Q: What does ML-r2SCAN meta-GGA give for Zn3Ga4O9 in #35?
A: The electron effective mass m* is 0.271 m_e.